# A fitted model's guesses for materials that may not exist

ML-r2SCAN+rVV10 gives K2CdCl4 in P4/mmm an estimated volume deformation potential of the minimum direct band gap of -0.77 eV.
ML-r2SCAN predicts that rhombohedral sodium rhodium nitrite (Na3Rh(NO2)6) in R-3m, no. 166 has an estimated volume deformation potential of the minimum direct band gap of 0.75 eV.
ML-r2SCAN predicts that Ba5Er8Zn4O21 in I4/m (remark: 4f levels left out) has an estimated volume deformation potential of the minimum direct band gap of -0.26 eV.
ML-r2SCAN predicts that rhombohedral PbHgF6 in R-3, no. 148 has an estimated volume deformation potential of the minimum direct band gap of 0.68 eV.
ML-r2SCAN+rVV10 predicts that Ba3Bi2Se6 in C2/m has an estimated volume deformation potential of the minimum direct band gap of 0.27 eV.
ML-r2SCAN+rVV10 predicts that orthorhombic Ag2CdGeSe4 in Pca21, no. 29 has an estimated volume deformation potential of the minimum direct band gap of -1.82 eV.
ML-r2SCAN+rVV10 gives monoclinic Sr2TiTe2Se2 in P21/m, no. 11 an estimated volume deformation potential of the minimum direct band gap of 2.12 eV.
ML-r2SCAN+U gives tetragonal ZrVO4 in I41md, no. 109 an estimated volume deformation potential of the minimum direct band gap of 0.84 eV.
ML-r2SCAN+rVV10 gives LiTl2ZnScTe4 in R3m an estimated volume deformation potential of the minimum direct band gap of 2.06 eV.
ML-r2SCAN+rVV10 predicts that orthorhombic La4Lu2Te9 in Pnma, no. 62 has an estimated volume deformation potential of the minimum direct band gap of 2.71 eV.
ML-r2SCAN predicts that triclinic PdHf2O6 in P1, no. 1 has an estimated volume deformation potential of the minimum direct band gap of -2.04 eV.
ML-r2SCAN gives orthorhombic AgBiZrS3 in Cmcm, no. 63 an estimated volume deformation potential of the minimum direct band gap of 0.84 eV.
ML-r2SCAN+rVV10 gives monoclinic C10H4Te2S2 in P21/c, no. 14 an estimated volume deformation potential of the minimum direct band gap of 1.41 eV.
ML-r2SCAN predicts that triclinic KPrHP3O10 in P-1, no. 2 (remark: 4f levels left out) has an estimated volume deformation potential of the minimum direct band gap of -4.13 eV.
ML-r2SCAN predicts that monoclinic Y3Al2Ga3SnO14 in P21, no. 4 has an estimated volume deformation potential of the minimum direct band gap of -5.84 eV.
ML-r2SCAN predicts that monoclinic CaLa4S7 in Cm, no. 8 has an estimated volume deformation potential of the minimum direct band gap of 2.24 eV.
ML-r2SCAN gives triclinic Y2HfO4(CO3) in P-1, no. 2 an estimated volume deformation potential of the minimum direct band gap of -2.32 eV.
ML-r2SCAN+rVV10 gives monoclinic C4H4Cl2LiN8O6 in P21/c, no. 14 an estimated volume deformation potential of the minimum direct band gap of 0.30 eV.
ML-r2SCAN+U predicts that triclinic Ce2W3O9 in P-1, no. 2 has an estimated volume deformation potential of the minimum direct band gap of 2.87 eV.
ML-r2SCAN gives RbV3O8 in P21/m an estimated volume deformation potential of the minimum direct band gap of -0.29 eV.
ML-r2SCAN+U predicts that Sr3Co2Cu4Ge9IrO29 in Pmn21 has an estimated volume deformation potential of the minimum direct band gap of 0.18 eV.
ML-r2SCAN+rVV10 predicts that La2ZrZnFe2BiP13 in P-1 has an estimated volume deformation potential of the minimum direct band gap of -0.43 eV.
ML-r2SCAN predicts that orthorhombic PrIrO3 in Pnma, no. 62 (remark: 4f levels left out) has an estimated volume deformation potential of the minimum direct band gap of -2.13 eV.
ML-r2SCAN gives BaTa2O6 in C2/m an estimated volume deformation potential of the minimum direct band gap of -0.04 eV.
ML-r2SCAN predicts that Mg2CdW3O12 in C2/c has an estimated volume deformation potential of the minimum direct band gap of 0.91 eV.
ML-r2SCAN+U predicts that hexagonal AgCuCr2O4 in P-6m2, no. 187 has an estimated volume deformation potential of the minimum direct band gap of -1.50 eV.
ML-r2SCAN predicts that monoclinic BiCu4O(BO3)3 in Cm, no. 8 has an estimated volume deformation potential of the minimum direct band gap of -0.35 eV.
ML-r2SCAN gives AgSb3O8 in P21/m an estimated volume deformation potential of the minimum direct band gap of 0.09 eV.
ML-r2SCAN+U gives trigonal CaMoAsO6 in P312, no. 149 an estimated volume deformation potential of the minimum direct band gap of 0.10 eV.
ML-r2SCAN+U+rVV10 predicts that rhombohedral Mn3PdF8 in R-3m, no. 166 has an estimated volume deformation potential of the minimum direct band gap of 1.06 eV.
ML-r2SCAN+U+rVV10 gives monoclinic AlGa7Ni4H32 in P2/m, no. 10 an estimated volume deformation potential of the minimum direct band gap of 1.52 eV.
ML-r2SCAN+rVV10 predicts that monoclinic Rb8HfRu3I4Br20 in P21/c, no. 14 has an estimated volume deformation potential of the minimum direct band gap of 0.64 eV.